Within ML-DFT (r2SCAN), trigonal Am3Ge3Pd3Se18Y2 in P3m1 is found to have an electron-phonon resistivity at 300 K of 160 μΩ·cm.